Estimates, from a fitted model

Columns: ML-estimated fundamental gap [electronvolts]; ML-estimated thermal conductivity [W/(m K)]; ML-estimated volume per atom [Å³ per atom]; ML-estimated heat of formation [eV/atom]
KLiSSe₃Zn₃: 3.01 1.50 22.7 -1.11
Ga₄La₂Mg₂S₁₁: 3.04 1.07 21.7 -1.49
Cd0.76Zn0.5S0.24Se0.5: 1.39 1.21 23.6 -0.54
Mg2.95Ca0.05Al2Si3O12: 7.67 4.39 9.39 -3.27
BaGeHgS₄: 3.12 0.74 26.3 -1.04
Li₀.₉₄Na₀.₀₆GaGe₂Se₆: 2.51 1.07 25.1 -0.65
Ca₂FeCl₀.₈Br₀.₂O₃: 2.20 4.42 14.72 -2.65
BiMg₆NaS₄Se₄: 2.07 1.08 21.9 -1.31
Hg₇S₈Zn: 1.25 0.76 24.2 -0.33
Zr0.9Hf0.1VN3: 1.35 5.8 11.38 -1.22
Ga₃S₂Se: 2.40 8.0 22.4 -1.01
Sn₀.₉₉Ge₀.₀₁Sb₂O₆: 2.77 6.2 13.02 -1.64
Ba₂Sc₀.₉In₀.₁TaO₆: 4.41 4.18 13.92 -3.51
NaTaGe0.9Si0.1O5: 4.39 2.34 12.80 -2.56
La₀.₉Pr₀.₁FeO₃: 2.17 4.49 12.22 -2.86
Y0.95La0.05O0.7H1.6: 2.88 2.72 11.46 -1.78
Cd₄In₅RbSe₁₂: 1.70 1.09 29.0 -0.73
Cu2GeS1.14Se1.86: 1.19 1.38 20.4 -0.33
CrCu₃S₄: 0.77 3.63 18.93 -0.47
La₂O₁₄SrTe₅: 3.83 1.13 16.21 -2.04
Zn₀.₃₇Mg₀.₆₃Ga₂O₄: 4.88 8.3 10.31 -2.40
LiRbTe₂Zn: 2.54 0.97 29.8 -0.99
Ba3HoScSe6: 1.84 0.71 29.0 -2.19
CuSSb: 0.86 2.63 22.1 -0.22
SrTb₂Te₅Zn: 1.17 0.74 31.0 -1.45
Al₀.₅₆Mn₀.₄₄N: 2.56 19.2 10.73 -1.11
AgLuS2 (R-3m): 2.63 1.38 21.6 -1.50
Ru0.25Te0.75O2: 1.94 2.29 13.87 -1.12
Bi₂Al₀.₆Fe₃.₄O₉ (Pbam): 2.16 2.91 12.81 -1.72
CuIn₀.₇₆Al₀.₂₄Se₂: 1.26 2.57 23.6 -0.58
As₀.₃N₀.₇: 3.00 11.8 14.18 0.49
GaSbSr₂Te₅: 0.96 0.51 33.0 -1.00